compound & method & remark & static dielectric constant ε$_0$ \\
\hline
amorphous C91Zr9 at 3.299 g/cm³ & ML-r2SCAN meta-GGA & a learned potential made the glass & 12.3 \\
Si$_{0.69}$Ge$_{0.31}$O$_2$ glass & ML-r2SCAN meta-GGA & a learned potential made the glass & 4.28 \\
amorphous Si45Ge29La15B11 oxide & ML-r2SCAN meta-GGA & a learned potential made the glass & 7.01 \\
amorphous Mo36Bi36La28 oxynitride with 20% N & ML-r2SCAN meta-GGA & a learned potential made the glass & 21.8 \\
amorphous Sn88B12 oxynitride with 25% N & ML-r2SCAN meta-GGA & a learned potential made the glass & 19.9 \\
Si$_{0.49}$B$_{0.34}$P$_{0.17}$O$_{1.92}$ glass & ML-r2SCAN meta-GGA & a learned potential made the glass & 3.86 \\
Ga$_{0.54}$As$_{0.21}$P$_{0.25}$ glass & ML-r2SCAN meta-GGA & a learned potential made the glass & 16.8 \\
amorphous Ni63Y23Al14 oxynitride with 17% N & ML-r2SCAN meta-GGA & a learned potential made the glass & 14.8 \\